Surrogate-model predictions for materials that may not exist (not first-principles results):

At the ML-r²SCAN+rVV10 level, MgFrSb [P4/nmm, no. 129] (at 300 K) shows a lattice thermal conductivity κ$_L$ for 100 nm grains of 1.57 W/m-K. At the ML-r2SCAN level, CdNa$_2$GeS$_4$ [Pmn2$_1$, no. 31] (at 300 K) shows a lattice thermal conductivity κ$_L$ for 100 nm grains of 1.22 W/m-K. According to ML-r2SCAN, YMoN3 [P21/m] (at 300 K) has a lattice thermal conductivity κ$_L$ for 100 nm grains of 6.7 W/m-K. According to ML-r2SCAN, Th4Sb4SeS [Aem2] (at 300 K) has a lattice thermal conductivity κ$_L$ for 100 nm grains of 2.57 W/m-K. At the ML-r2SCAN level, LaMg2InO6 [R3] (at 300 K) shows a lattice thermal conductivity κ$_L$ for 100 nm grains of 2.72 W/m-K. At the ML-r2SCAN level, CdH$_2$ [P4$_2$/mnm, no. 136] (at 300 K) shows a lattice thermal conductivity κ$_L$ for 100 nm grains of 4.9 W/m-K. At the ML-r²SCAN+U level, WAuOF$_4$ [P$\bar{1}$, no. 2] (at 300 K) shows a lattice thermal conductivity κ$_L$ for 100 nm grains of 1.74 W/m-K. At the ML-r2SCAN level, Nb$_3$Sc$_{11}$O$_{24}$ [P1, no. 1] (at 300 K) shows a lattice thermal conductivity κ$_L$ for 100 nm grains of 2.54 W/m-K.